None of the values below was calculated or measured; each is a machine-learned estimate of what the named method would yield. Some random noise has been added.

What does ML-predicted r2SCAN give for the segregation energy (dopant energy at the best interface site minus that inside the semiconductor) of Be substituting for Si at the WB2/Si(111) interface (remark: an idealized interface)? -1.9 eV.
In the case of a single Bi atom replacing Ge placed at the Tl-on-Ge(001) interface (remark: an idealized interface), the minimum segregation energy (interface minus semiconductor interior, at the most favourable site) from ML-predicted r2SCAN is -1.50 eV.
Estimated segregation energy (dopant energy at the best interface site minus that inside the semiconductor) for a substitutional B atom at the interface that Si(110) forms with Er (remark: an idealized interface) (ML-predicted r2SCAN): about -1.4 eV.
The ML-predicted r2SCAN functional places the segregation energy (minimum dopant energy over interface sites minus its energy within the semiconductor) for an interface between Ga and Si(110) containing substitutional Bi on the Si site (remark: an idealized interface) at -1.4 eV.
For a system consisting of germanium with a substitutional Zr atom sitting right next to interstitial Co (remark: all defects neutral), the ML-predicted HSE06 binding energy is about 1.5 eV.
In the case of a film of Pt(111) on ZnO(10-10) (wurtzite structure) with Cr at 5.0 atoms per nm² at the interface (remark: this method failed a lab check: a work of adhesion's change between two substrates), the work of separation from ML-predicted r2SCAN+rVV10 is 2.68 J/m2.
The ML-predicted r2SCAN data give the film-substrate work of separation (including relaxation, with the impurity remaining on the surface where it is more stable) for CoAl(110) on WSi-ended W5Si3(110) (W5Si3 structure) with 1.0e15 atoms/cm² of P trapped beneath the film (remark: not checked against measurements) as 2.1 J/m².
Going by ML-predicted HSE06, the pair binding energy (neutral charge states, negative if unbound) for the Br_Si substitutional defect in the first coordination shell of Zr at an interstitial site in SiGe should be 2.4 eV.
The ML-predicted HSE06 result for the neutral-pair binding energy of Sb at a site normally held by As and a single Mo interstitial on neighbouring sites in AlAs (F-43m) is 0.5 eV.
[ML-predicted HSE06] The pair binding energy (energy of the isolated neutral defects minus that of the neutral pair) for a single Co atom replacing Ge with Ta on the Ge sublattice as its nearest neighbour in Ge is 1.83 eV.
The ML-predicted r2SCAN work of separation (relaxed separated slabs minus the joined interface, per unit area, with the impurity on its preferred side) for In(101)/RhSi(110) (FeSi structure) with 1.00 ML of B between film and substrate (remark: not checked against measurements) is about 1.0 J/m².
